# Values estimated by a neural network for materials that may not exist

compound  space group  system  method  remark  result
AlSbO4  P2/c, No. 13  aluminum vacancy diffusion, ion charge: 3, path: the easiest  ML-HSE06 on a learned potential's paths  -  migration barrier 2.87 eV
Y3CoZn  P-1, No. 2  -  ML-r²SCAN  without LO-TO splitting  maximum zone-center phonon frequency (no LO-TO splitting) 200 cm⁻¹
Pd(001) on top of monazite-structured LaPO4(001)  -  -  ML-r²SCAN+rVV10 with HSE06 band edges  -  Schottky barrier Φn 3.88 eV
ordered In0.125Al0.875As  F-43m, No. 216  -  ML-r²SCAN  -  CBM effective mass 0.35 m₀
Li2PuN2(01-12) slab  P-3m1, No. 164  -  ML-r²SCAN  -  γ_surf 0.88 J m-2
P63/mcm Hf5Al3N(10-10) on Cmcm La3TaO7(110)  -  -  ML-r²SCAN+rVV10  this method failed a lab check  separation work 1.72 J m-2
non-crystalline GeSrON (33.9 at.% Ge, 3.4 at.% Sr, 45.8 at.% O and 16.9 at.% N)  -  -  an ML model of a learned potential  -  dens. 3.88 g cm⁻³
K3RbNa2Pa2O8  P1  -  ML-r²SCAN  -  CBM effective mass 13.5 m₀
HfTaAl11Ga2  P4/mmm, No. 123  -  ML-r²SCAN  -  K0 107 GPa
AgVO2(OH)2  C2/c  -  ML-r²SCAN  -  low-frequency dielectric constant 9.9
junction between Cd0.5Zn0.5Se and AlAs (substrate: In0.25Ga0.75As(001))  -  -  ML-HSE06 + SOC  this method failed a lab check  conduction band lineup (second layer measured from the first layer) 0.57 eV
ordered In0.25Ga0.75P  Cm, No. 8  indium vacancy diffusion, ion charge: 3, path: the easiest  ML-r²SCAN on a learned potential's paths  -  migration barrier 1.51 eV
YZn2Al4  Pnma, No. 62  -  ML-r²SCAN  -  predicted band gap Eg 0.00 eV
face-centered cubic Ag(111) contact on tetragonal CaHI(001)  -  -  ML-r²SCAN+rVV10 with HSE06 band edges  this method failed a lab check  Schottky barrier Φn 0.97 eV
WB2O6(11-1) slab  C2, No. 5  -  ML-r²SCAN  -  γ_surf 0.53 J m-2
Mn4Ga2Ge3Pt12(010) slab  Cmmm, No. 65  -  ML-RPBE  -  RPBE ΔE_ads(*O) 1.16 eV
non-crystalline SiTaON (27.6 at.% Si, 5.7 at.% Ta, 61.4 at.% O and 5.3 at.% N)  -  -  an ML model of a learned potential  -  dens. 3.14 g cm⁻³
ordered Al0.75Ga0.25P  P-43m, No. 215  -  ML-r²SCAN  -  direction-averaged coefficient of linear thermal expansion (CLTE) at 300 K 3.9 ppm/°C
antifluorite Li2O(111) on cubic AlP(110)  -  -  ML-r²SCAN+rVV10  this method failed a lab check  separation work 0.58 J m-2
Na3AlH6  R-3, No. 148  -  ML-r²SCAN  -  CBM effective mass 0.49 m₀
La3CuS5  P6_3cm, No. 185  -  ML-r²SCAN  -  elastic shear modulus 29.6 GPa
Cd(0001)/1L PtSe2 junction  -  -  ML-r²SCAN+rVV10  -  rigid work of separation 0.57 J m-2
CsVO2(SO4)  P3_1, No. 144  -  ML-HSE  -  predicted band gap Eg 3.58 eV
CsNdMgTe3  Cmcm  -  ML-r²SCAN+rVV10, quasi-harmonic to first order  -  r²SCAN orientation-averaged coefficient of linear thermal expansion at 300 K 20.6 ppm/°C